crystal & symmetry & system & method & remark & result \\
\hline
barium strontium oxide Ba$_{3}$Sr$_{4}$O$_{7}$ & Immm & point defect K$_\text{Sr}$ & ML-HSE06 hybrid DFT & further charges may be stable & trap level E$_{t}$ − E$_{v}$ (+1/0) 0.01 eV \\
cesium tantalum silver fluoride (CsTa₂Ag₃F₁₄) & #15 & - & ML-r2SCAN meta-GGA & without LO-TO splitting & highest phonon wavenumber at q = 0 (without LO–TO splitting) 671 cm^-1 \\
a-TiO$_{1.22}$N$_{0.52}$ in contact with 1L MoS$_{2}$ & - & - & ML-r²SCAN with hybrid band edges & a learned potential made the glass; this method failed a lab check & conduction band offset (CBO, Ti$_{1}$O$_{1.22}$N$_{0.52}$ relative to MoS$_{2}$) 0.32 eV \\
calcium tin sulfide Ca$_{2}$SnS$_{4}$ & I$\bar{4}$ & - & ML-r2SCAN meta-GGA & - & ion-clamped dielectric constant (r²SCAN) 4.65 \\
amorphous Si64Lu24Sn12 oxide & - & - & ML-r²SCAN+rVV10 & a learned potential made the glass & elastic modulus (E) 78 GPa \\
cesium potassium rubidium fluoride (Cs₄KRb₇F₁₂) & #71 & - & ML-r2SCAN meta-GGA & - & ε(0) 7.9 \\
Pd & Fm-3m & dilute Al solute & ML-r2SCAN meta-GGA & - & solution energy E$_{sol}$ (elemental solute reference) -2.68 eV \\
MgSnP2 & I-42d & (001) surface & an ML model of the study of adsorption in HSE06+D4 (starting from r²SCAN+rVV10's structures) & - & S adsorption energy (HSE06+D4) -0.93 eV \\
1L GaTe/ZrC(100) interface & - & - & ML-r²SCAN+rVV10 with HSE06 band edges & this method failed a lab check & barrier height Φ$_{Bn}$ 0.49 eV \\
BPTe glass (atomic ratio B:P:Te = 67:20:13) & - & - & ML-r2SCAN meta-GGA & a learned potential made the glass & gravimetric density 4.50 g/cm3 \\
ZnAl$_{2}$S$_{4}$ (zinc aluminum sulfide) & R32 & (0001) surface & ML-r2SCAN meta-GGA & - & surface energy γ 0.11 J m-2 \\
(10$\bar{1}$0) LaTeSbO$_{6}$ surface & P$\bar{3}$1c & from the bulk band edges & ML-HSE06 hybrid DFT & - & ionization potential 6.00 eV \\
GdTaO$_{4}$ (gadolinium orthotantalate) & C2/c & - & ML-r2SCAN meta-GGA & - & optical permittivity ε$_{opt}$ 4.42 \\
amorphous SiO2/HfO2 with an oxide layer of 50% Ac and 50% Ge & - & - & ML-r2SCAN meta-GGA & a learned potential made the glass; this method failed a lab check; the HfO2 is largely crystalline & ΔV$_{T}$ -0.412 V \\
GaAgBiAuO$_{4}$ & C2/c & - & ML-r2SCAN meta-GGA & - & shear modulus 29.3 GPa \\
YC$_{2}$/Si(100) interface & - & - & ML-r²SCAN with HSE06 band edges & this method failed a lab check & barrier height Φ$_{Bn}$ 0.29 eV \\
zinc tin phosphide ZnSnP$_{14}$ & Pnma & point defect Ge$_\text{P}$ & ML-r²SCAN with HSE06 band edges & further charges may be stable & trap level E$_{t}$ − E$_{v}$ (0/-1) 0.54 eV \\
In$_{2}$O$_{3}$ (indium sesquioxide) & Ia$\bar{3}$ & point defect Ca$_\text{In}$ & an ML model of the study of a defect (r²SCAN, against HSE06's band edges, with one trapped carrier's self-interaction removed) & further charges may be stable & energy of formation of the defect with the Fermi energy at the gap centre, in the growth limit that favours it 1.68 eV \\
P$_{2}$Te$_{2}$Se in bilayer form & - & - & ML-r²SCAN+rVV10 & this method failed a lab check & W$_{sep}$ 0.330 J m-2 \\
MnTh$_{3}$ intermetallic & Im$\bar{3}$m & - & ML-r2SCAN meta-GGA & - & shear modulus 32.7 GPa \\
Si–Al–Sr–Ti–O glass (13.9 at.% Si, 11.7 at.% Al, 7.2 at.% Sr, 4.9 at.% Ti and 62.3 at.% O) & - & - & an ML model of a learned potential & - & specific mass 3.01 g/cm3 \\
V$_{3}$O$_{7}$ (trivanadium heptaoxide) & C2 & (1 1 0) surface & ML-GGA-PBEsol & - & surface energy γ 0.42 J m-2 \\
tin titanium oxide Sn$_{3}$TiO$_{8}$ & I$\bar{4}$2m & point defect Sn$_\text{Ti}$, under the most favorable growth conditions for the defect & ML-r²SCAN with HSE06 band edges & further charges may be stable & formation energy (E$_{F}$ = E$_{g}$/2) 0.10 eV \\
MgIn$_{2}$SiP$_{4}$ & I$\bar{4}$2m & - & ML-HSE06 hybrid DFT & - & optical permittivity ε$_{opt}$ 8.2 \\